Estimates for ideal, clean interfaces

ML-predicted r2SCAN+rVV10 gives P63/mmc Hf(10-10) on Fm-3m TbTe(100) a work of separation of 1.78 J/m².

ML-predicted r2SCAN+rVV10 predicts that P6/mmm YGa2(11-20) on Pnma Pt2Ge3(100) has a work of separation of 2.75 J/m².

ML-predicted r2SCAN+rVV10 predicts that α2-Ti₃Al(0001)/cubic C(111) (remark: this method failed a lab check: work of separation) has a work of separation of 6.09 J/m².

ML-predicted r2SCAN+rVV10 gives cubic MgSe₂(100)/orthorhombic CaCl₂(010) a work of separation of 0.39 J/m².

ML-predicted r2SCAN+rVV10 gives orthorhombic Pd₃Te₂(110)/hexagonal TlInS₂(0001) (remark: this method failed a lab check: work of separation) a work of separation of 0.83 J/m².

ML-predicted r2SCAN+rVV10 predicts that L10 MnPt(001)/C15 YPt₂(100) has a work of separation of 3.82 J/m².

ML-predicted r2SCAN+rVV10 gives hexagonal Ti₂GaC(0001)/tetragonal NbTe₄(111) a work of separation of 3.05 J/m².

ML-predicted r2SCAN+rVV10 predicts that Pb(111) on PdCoO2(01−12) (delafossite structure) (remark: this method has passed no lab check, and failed one on pairs that react) has a work of separation of 1.24 J/m².

ML-predicted r2SCAN+rVV10 predicts that antiperovskite Ti₃InN(111)/rhombohedral ZrCl₂(0001) (remark: this method failed a lab check: work of separation) has a work of separation of 0.31 J/m².

ML-predicted r2SCAN+rVV10 gives cubic ZrRu(110)/trigonal Ti₃O(0001) a work of separation of 4.28 J/m².

ML-predicted r2SCAN+rVV10 predicts that hexagonal Nb₄AlC₃(0001)/cubic HfB₁₂(100) has a work of separation of 4.84 J/m².

ML-predicted r2SCAN+rVV10 predicts that I4/mmm MoSi2(101) on P-31c Ti3O(10-11) has a work of separation of 4.23 J/m².